an ML model of the study of a defect (r²SCAN+rVV10, against HSE06's band edges) predicts that an interstitial H atom in tetragonal Sr₈Sb₄OF₂ in I4/mmm (remark: further charges may be stable) has a defect formation energy at mid-gap under the most favorable growth conditions of 0.94 eV.
ML-r²SCAN with HSE06 band edges predicts that Pt on Sb's site in CsSb2 in C2/m (in the growth that favours it most) (remark: further charges may be stable) has a defect formation energy at mid-gap of 1.47 eV.
ML-r²SCAN with HSE06 band edges predicts that the K vacancy in monoclinic KDyO₂ in P2₁/c (optimal growth conditions for forming the defect) (remark: further charges may be stable) has a defect formation energy at mid-gap of -0.11 eV.
ML-r²SCAN with HSE06 band edges predicts that a substitutional Cu impurity at the Zn site in tetragonal ZnGa₂SiAs₄ in I4̄2m (optimal growth conditions for forming the defect) (remark: further charges may be stable) has a defect formation energy at mid-gap of -0.05 eV.
ML-r²SCAN with HSE06 band edges gives a substitutional Pt impurity at the Y site in monoclinic YCuSe₂ in C2/m (optimal growth conditions for forming the defect) (remark: further charges may be stable) a defect formation energy at mid-gap of 1.55 eV.
ML-r²SCAN with HSE06 band edges predicts that the N vacancy in monoclinic Ca₃B₂N₄ in C2/m (optimal growth conditions for forming the defect) (remark: further charges may be stable) has a defect formation energy at mid-gap of 0.03 eV.
ML-r²SCAN with HSE06 band edges gives a substitutional B impurity at the Si site in tetragonal MnAlSi in I4mm (optimal growth conditions for forming the defect) (remark: further charges may be stable) a defect formation energy at mid-gap of 1.59 eV.
ML-r²SCAN with HSE06 band edges gives Zn on W's site in Ba2MgWO6 in Fm-3m (in the growth that favours it most) (remark: further charges may be stable) a defect formation energy at mid-gap of 2.02 eV.
ML-r²SCAN with HSE06 band edges gives interstitial H in Sr2NdNbSe6 in P21/c (in the growth that favours it most) (remark: further charges may be stable) a defect formation energy at mid-gap of 0.78 eV.
an ML model of the study of a defect (r²SCAN+rVV10, against HSE06's band edges, with one trapped carrier's self-interaction removed) gives a substitutional Al impurity at the Ge site in monoclinic germanium disulfide (GeS₂) in P2₁/c (remark: further charges may be stable) a defect formation energy at mid-gap under the most favorable growth conditions of 0.35 eV.
ML-r²SCAN with HSE06 band edges predicts that antisite K on the Ac sublattice in monoclinic K₃YAc₂Te₆ in C2/m (optimal growth conditions for forming the defect) (remark: further charges may be stable) has a defect formation energy at mid-gap of 0.23 eV.
ML-r²SCAN with HSE06 band edges gives the Hg vacancy in orthorhombic HgBeSe₂ in Pna2₁ (optimal growth conditions for forming the defect) (remark: further charges may be stable) a defect formation energy at mid-gap of 0.88 eV.